Estimated by a model fitted to DFT

Compound, Space group, System, Method, Remark, Result
cubic InP, F-43m, Ga atom occupying a P site paired with N on the P site, estimated HSE06, shallow levels aren't counted, E(+4/+2) − E_VBM 0.03 eV
rutile SnO2, -, Ti occupying one Sn site directly beside substitutional Se on the O site, surrogate HSE06, -, neutral complex dissociation energy 0.2 eV
anatase TiO2, -, N_O substitutional defect immediately neighbouring the Ge_Ti substitutional defect, estimated HSE06, -, reaction energy gain for Ge_Ti(0) + N_O(+5) → Ge_Ti–N_O(+5) 0.56 eV
zinc-blende ZnSe, -, Cl on the Se sublattice as a nearest neighbour of one Ni atom in an interstitial position, ML-estimated HSE06, -, neutral complex dissociation energy 0.17 eV
bulk 2H-WSe2, -, F_Se-H_i pair, ML-HSE06, -, binding energy of the complex formed via F_Se(-1) + H_i(0) → F_Se–H_i(-1) 0.99 eV
zinc-blende GaAs, -, missing As atom beside Mo in place of one Ga atom, surrogate HSE06, -, binding energy (positive if they attract) (Fermi level at mid-gap) 1.2 eV
zinc-blende SiC, -, I on C's site next to Sr on C's site, ML-HSE06, shallow levels aren't counted, +5/+3 ionization level above the VBM 0.04 eV
wurtzite BeO, P63mc, Cl-on-O substitution in the first coordination shell of the In-on-Be substitution, ML-HSE06, shallow levels aren't counted, +2/0 level relative to the VBM 6.12 eV
baddeleyite (ZrO2), -, complex of a cadmium atom occupying a zirconium site and fluorine at an oxygen site, ML-estimated HSE06, shallow levels aren't counted, 0/-1 thermodynamic level (from VBM) 0.95 eV
wurtzite AlN, -, interstitial potassium beside a Mo_Al substitution, ML-estimated HSE06, -, neutral binding energy 2.14 eV
Al2O3, R-3c, "migration of interstitial As, corundum, charge +3", ML-estimated r2SCAN, -, migration barrier 2.95 eV
CdTe, F-43m, "Sn on Cd moving with a neighbouring V_Cd with charge 0, zinc-blende", surrogate r2SCAN, -, rate-limiting migration barrier 1.46 eV
GaN, -, "interstitial Zr with charge +4, wurtzite", ML-estimated r2SCAN, -, migration barrier 1.7 eV
HfZrO4, Pc, "Mn on Zr's site next to N on O's site, an ordered alloy", ML-predicted HSE06, -, E_B (neutral) 1.03 eV
TaC, -, "Ge substituting Ta and migrating via a Ta vacancy, rock-salt", ML-r2SCAN, -, hopping barrier for long-range diffusion 4.4 eV
TaN, P-6m2, "Y hopping via vacancies, WC-type, on Ta's site, paired with a vacancy of Ta", ML-predicted r2SCAN, -, long-range migration barrier 4.04 eV
sphalerite (ZnS), -, B_Zn-Li_i pair, estimated HSE06, shallow levels aren't counted, (+2/0) level measured from the valence band maximum 2.43 eV
HfO2, P21/c, "O-site C with an adjacent O vacancy carrying total charge -2, monoclinic", ML-predicted r2SCAN, -, long-range migration barrier 3.32 eV
zinc-blende GaP, -, first-neighbour pair formed by Zn occupying one Ga site and a single Na interstitial, surrogate HSE06, -, binding energy (positive if they attract) (Fermi level at mid-gap) 0.5 eV
β-silicon nitride, -, complex of vanadium in an interstitial position and a lutetium-for-silicon substitution, ML-HSE, shallow levels aren't counted, (0/1−) defect level above the top of the valence band 4.24 eV
"crystalline InGaZnO4, with Ga and Zn ordered in rows", -, one Si atom in place of a host O atom in the first coordination shell of the Be-on-Ga substitution, ML-estimated HSE06, shallow levels aren't counted, "+3/+1 level, VBM-referenced 2.05 eV"
rhombohedral perovskite LaAlO3, -, nearest-neighbour pair of a single Lu atom replacing La and Cu occupying one Al site, ML-HSE06, shallow levels aren't counted, ε(0/-1) above the valence band maximum 1.17 eV
diamond (C), -, complex of a niobium atom occupying a carbon site and phosphorus at a carbon site, ML-HSE06, -, binding energy (positive if they attract) (Fermi level at mid-gap) -1.59 eV
bixbyite In2O3, -, C_O substitutional defect in the first coordination shell of one Fe atom in an interstitial position, ML-HSE06, -, binding energy (positive if they attract) (Fermi level at the host's own trapped hole's level) -3.65 eV
c-BN, -, S_N substitutional defect in the first coordination shell of the Sb_B substitutional defect, estimated HSE06, -, binding energy of the +3 complex -2.13 eV
BAs, F-43m, "+1 state of interstitial Zr, zinc-blende", ML-r2SCAN, -, activation energy for migration 3 eV
α-quartz SiO2, P3221, one Si atom in an interstitial position adjacent to C at a site normally held by O, ML-HSE06, -, reaction energy gain for C_O(0) + Si_i(+2) → C_O–Si_i(+2) 3.1 eV
rutile GeO2, -, Cl interstitial paired with a single Na atom replacing Ge at nearest-neighbour distance, ML-estimated HSE06, -, complex binding energy for total charge 0 2.01 eV
B1 MgO, -, vacancy left by a missing Mg atom immediately neighbouring the Fe_i defect, ML-estimated HSE06, shallow levels aren't counted, ε(-1/-2) − E_V 6.1 eV
fluorite CeO2, -, nearest-neighbor pair of a Mn_i interstitial and an As_O substitution, estimated HSE06, shallow levels aren't counted, position of the 0/-1 level above the VBM 3.19 eV
Cu2O, -, "Ta(i)(+2), cuprite", ML-estimated r2SCAN, -, kinetic barrier to long-range diffusion 0.83 eV
MoS2, P63/mmc, "-1 state of mobile interstitial H, bulk 2H", ML-HSE06, -, migration barrier 0.7 eV